Estimated by a model fitted to DFT

hexagonal Co(10-11)/cubic MgO(100) by ML-estimated r2SCAN+rVV10 (remark: this method failed a lab check: work of separation) => work of separation 0.9 J m⁻²
Ca(111)/monazite-structured LaPO4(001) interface by ML-estimated r2SCAN+rVV10 (remark: this method failed a lab check: a work of adhesion's change between two substrates) => work of separation 1.02 J m⁻²
hexagonal Os(10-11)/tetragonal CrO2(100) by ML-estimated r2SCAN+rVV10 => work of separation 2.41 J m⁻²
P63/mmc Hf3Al3C5(0001) on P4/mmm Ba2Nb5O9(001) by ML-estimated r2SCAN+rVV10 => work of separation 2.22 J m⁻²
P63/mmc Co(0001) on Fd-3m ZrMo2(100) by ML-estimated r2SCAN+rVV10 => work of separation 4.02 J m⁻²
tetragonal Mo5Si3(110)/rhombohedral RbHoSe2(10-11) by ML-estimated r2SCAN+rVV10 (remark: this method failed a lab check: work of separation) => work of separation 1.34 J m⁻²
cubic TmIn3(100)/hexagonal Mo2GaC(0001) by ML-estimated r2SCAN+rVV10 => work of separation 3.54 J m⁻²
cubic YPt2(100)/tetragonal NbAs(001) by ML-estimated r2SCAN+rVV10 => work of separation 3.51 J m⁻²
cubic TbMg(100)/cubic Si(110) by ML-estimated r2SCAN+rVV10 (remark: this method failed a lab check: work of separation) => work of separation 3.05 J m⁻²
orthorhombic Cu3Sn(001)/hexagonal TiSe(10-10) by ML-estimated r2SCAN+rVV10 => work of separation 0.92 J m⁻²
Cmcm BaZnOS(011) on Pnnm Bi2O2S(021) by ML-estimated r2SCAN+rVV10 => work of separation 1.08 J m⁻²
hexagonal Sm(0001)/tetragonal OsAl2(101) by ML-estimated r2SCAN+rVV10 (remark: this method failed a lab check: work of separation) => work of separation 3.22 J m⁻²
cubic MgCu2(100)/cubic Li(100) by ML-estimated r2SCAN+rVV10 => work of separation 2.03 J m⁻²
Bi(0001)/Al-terminated 211 MAX-structured Ta2AlC(0001) interface by ML-estimated r2SCAN+rVV10 (remark: this method has passed no lab check, and failed one on pairs that react) => work of separation 1.04 J m⁻²
hexagonal Pr(0001)/cubic Pt(111) by ML-estimated r2SCAN+rVV10 => work of separation 4.51 J m⁻²
monoclinic MoTe2(001)/tetragonal NbGa3(101) by ML-estimated r2SCAN+rVV10 => work of separation 0.95 J m⁻²
tetragonal PrOBr(001)/rhombohedral NaYS2(0001) by ML-estimated r2SCAN+rVV10 => work of separation 0.24 J m⁻²
P4/nmm NaMgAs(101) on I4/mmm Sr2ZnN2(001) by ML-estimated r2SCAN+rVV10 => work of separation 1.11 J m⁻²
cubic Nb3Pt(110)/rhombohedral NdAlO3(10-14) by ML-estimated r2SCAN+rVV10 (remark: this method failed a lab check: work of separation) => work of separation 2.5 J m⁻²
hexagonal MoP(10-10)/cubic KBr(110) by ML-estimated r2SCAN+rVV10 (remark: this method failed a lab check: work of separation) => work of separation 0.4 J m⁻²
cubic AgI(100)/orthorhombic AlTaO4(010) by ML-estimated r2SCAN+rVV10 => work of separation 0.47 J m⁻²
cubic CaF2(110)/orthorhombic Sr2Ta2O7(010) by ML-estimated r2SCAN+rVV10 => work of separation 1.43 J m⁻²
Sb(0001)/cuprite-structured Cu2O(111) interface by ML-estimated r2SCAN+rVV10 (remark: this method failed a lab check: a work of adhesion's change between two substrates) => work of separation 0.89 J m⁻²
P63/mmc TaS2(0001) on Fm-3m LaTe(100) by ML-estimated r2SCAN+rVV10 => work of separation 1.84 J m⁻²
Pnnm Pd2B(010) on Im-3m Ta(100) by ML-estimated r2SCAN+rVV10 => work of separation 4.42 J m⁻²
Im-3m V(110) on Pnnm CaCl2(110) by ML-estimated r2SCAN+rVV10 (remark: this method failed a lab check: work of separation) => work of separation 0.8 J m⁻²
orthorhombic Ru5Si3(010)/hexagonal Tm(10-11) by ML-estimated r2SCAN+rVV10 => work of separation 4.15 J m⁻²
hexagonal ZrNi3(0001)/orthorhombic InSbS3(001) by ML-estimated r2SCAN+rVV10 (remark: this method failed a lab check: work of separation) => work of separation 2.28 J m⁻²
P63/mmc Dy(10-10) on P63/mmc Ta2AlC(0001) by ML-estimated r2SCAN+rVV10 => work of separation 3.3 J m⁻²
orthorhombic Ru2Si(100)/cubic HfB12(110) by ML-estimated r2SCAN+rVV10 => work of separation 5.39 J m⁻²
cubic Co2FeAl(110)/cubic InTe(111) by ML-estimated r2SCAN+rVV10 => work of separation 1.83 J m⁻²
cubic PrMg2(110)/cubic ThP(100) by ML-estimated r2SCAN+rVV10 => work of separation 1.63 J m⁻²